compound; symmetry; case; method; remark; result
SrCa5S6; C2/m; (110) surface; an ML model of the study of adsorption in HSE06 (starting from r2SCAN+rVV10's structures); -; energy of adsorption of CO from the Heyd–Scuseria–Ernzerhof (HSE06) functional -0.37 eV
In4Te3 (100) deposited on rhombohedral InSe (0001); -; -; ML-r2SCAN+rVV10; this method failed a lab check; separation work 0.22 J/m^2
Li2GaBTe4(110); I-4, #82; -; ML-RPBE; -; H adsorption energy (RPBE) 0.38 eV
CaYAsS; R3m, #160; temperature: 300; ML-DFT (r2SCAN); -; κL (avg., isotopically pure, 300 K, r2SCAN-BTE) 8.9 W/(m K)